Machine-learning estimates, not calculations

Substitutional W on the Hf sublattice next to interstitial H in HfO2 [Pca21] was studied in ML-predicted HSE06 (remark: shallow levels aren't counted), where its energy of the +3/+2 transition above the valence band top equals 2.91 eV.

Within ML-predicted HSE06, the Ge-on-Si substitution next to one Be atom in place of a host C atom in 4H-SiC (remark: shallow levels aren't counted) is found to have a thermodynamic charge transition level (-1/-2) from the valence band of 1.66 eV.